crystal & theory & remark & formation energy per atom [eV/atom] \\
\hline
amorphous Ga51Se21Te28 & ML-r2SCAN+rVV10 & a learned potential made the glass & -0.38 \\